ML-r2SCAN shifted to the HSE06 gap predicts that CuYCaOS2 in #63 has a birefringence at 589 nm of 0.093.